ML estimates for possibly hypothetical materials

Within ML-DFT-r2SCAN, a neutral Te-site vacancy in Zr₁₀Ag₂Sn₂Bi₂Te₁₁ (space group R3̄m) (Te-rich) is found to have a formation enthalpy of 3.20 eV.